Approximate values from a learned model for materials that may not exist.

Formula  Symmetry  Method  Estimated bandgap energy [eV]
La7Co2Ge3B3Ru3  I-42m, no. 121  ML-DFT (r2SCAN)  0.0